Please note that all values here are machine-learned estimates of the indicated method's results, not actual calculations or measurements. Some random noise has been added.

In this work, the impurity-modified work of separation for Sb(0001)/TaN-ended ε-TaN-type TaN(11-21) with 0.89 ML of F between film and substrate (remark: this method has passed no lab check, and failed one on pairs that react) at the ML-r2SCAN+rVV10 level is 0.3 J/m².
System: Au at an interstitial site where CuTe meets Si(001) (remark: an idealized interface); functional: ML-r2SCAN; segregation energy per atom (most stable interface position minus a position inside the semiconductor): about -2.10 eV.
For the segregation energy (dopant energy at the best interface site minus that inside the semiconductor) for C substituting for Si at the junction of TiN and Si(110) (remark: an idealized interface), the ML-r2SCAN value is about -0.7 eV.
The binding energy for silicon containing the Cd-on-Si substitution and S at an interstitial site as nearest neighbours (remark: all defects neutral), according to ML-HSE06, is about 1.2 eV.
Checked the ML-HSE06 binding energy (energy released when two neutral defects form a neutral pair) for Sr occupying one Ge site paired with one Au atom in an interstitial position at nearest-neighbour distance in Ge (Fd-3m) and got 2.0 eV.
Property: pair stabilization energy (energy saved by combining two neutral defects into a neutral complex); system: ZnTe with N occupying one Te site sitting right next to the Ti interstitial; ML-HSE06 value: 3.0 eV.
For Ni on the Si sublattice as a nearest neighbour of substitutional Ni in Si, ML-HSE06 gives the complex binding energy (sum of the two neutral formation energies minus that of the neutral pair) as about 0.2 eV.
For the neutral binding energy (referenced to the two isolated neutral defects, positive if pairing is favoured) for the first-neighbour pair formed by the H interstitial and Ru on the Si sublattice in SiGe (F-43m), the ML-HSE06 value is 1.8 eV.
Here the relaxed separation work for the Au(001)/MgO(001) (rock salt structure) boundary decorated with S at a coverage of 0.80 ML (remark: this method failed a lab check: a work of adhesion's change between two substrates) is given by ML-r2SCAN+rVV10 as 0.6 J/m2.
Our ML-r2SCAN estimate of the segregation energy (negative when the best interface site is more stable than a site inside the semiconductor) for the B_Si substitutional defect at the interface that SiGe(001) forms with AuGa (remark: an idealized interface) is 0.0 eV.
Turning to germanium containing Pt at an interstitial site attached to a dopant-vacancy complex of composition Mg2V (remark: all defects neutral), the ML-HSE06 interstitial trapping energy amounts to 2.7 eV.
If ML-r2SCAN is used for substitutional Mg where Ta3Au (relaxed from COD 1510309) meets Si(110) (remark: an idealized interface), the resulting best-site segregation energy (interface minus semiconductor interior) is -3.4 eV.
The ML-r2SCAN+rVV10 data give the film-substrate work of separation (including relaxation, with the impurity remaining on the surface where it is more stable) for the RuAl(110)/Re-ended ReB2(0001) (rhenium diboride structure) junction incorporating C at a dose of 1.2e15 cm^-2 (remark: this method has passed no lab check, and failed one on pairs that react) as about 4.2 J/m².
